## ordered Mg₀.₅Hg₀.₅Se (#31), point defect La_Hg
an ML model of the study of a defect (r²SCAN, against HSE06's band edges) results
remark: further charges may be stable
defect's formation energy in mid-gap, under the growth that favours it: 0.92 eV

## calcium scandium silicate garnet, point defect La_Ca, in the growth that favours it most
ML-r²SCAN with HSE06 band edges results
remark: further charges may be stable
formation energy with Fermi level in mid gap: -0.87 eV

## Ba₃TaAs₃O (#62), point defect Sn_As
an ML model of the study of a defect (r²SCAN+rVV10, against HSE06's band edges, with one trapped carrier's self-interaction removed) results
remark: further charges may be stable
defect's formation energy in mid-gap, under the growth that favours it: 1.36 eV

## silicon (#63), point defect Zn_Si
an ML model of the study of a defect (r²SCAN, against HSE06's band edges) results
remark: further charges may be stable
defect's formation energy in mid-gap, under the growth that favours it: 1.48 eV

## K₃Ag₃Bi₂ (#166), point defect Beᵢ
an ML model of the study of a defect (r²SCAN, against HSE06's band edges) results
remark: further charges may be stable
defect's formation energy in mid-gap, under the growth that favours it: 2.21 eV

## ordered MnTe₀.₅Se₀.₅ (#189), point defect Pr_Mn, in the growth that favours it most
ML-r²SCAN+rVV10 with HSE06 band edges results
remark: further charges may be stable
formation energy with Fermi level in mid gap: 1.48 eV

## NaTmO₂ (#166), point defect C_O, in the growth that favours it most
ML-r²SCAN with HSE06 band edges results
remark: further charges may be stable
formation energy with Fermi level in mid gap: 4.27 eV

## Ag₂CdSnSeS₃ (#8), point defect As_Se, in the growth that favours it most
ML-r²SCAN+rVV10 with HSE06 band edges results
remark: further charges may be stable
formation energy with Fermi level in mid gap: 1.25 eV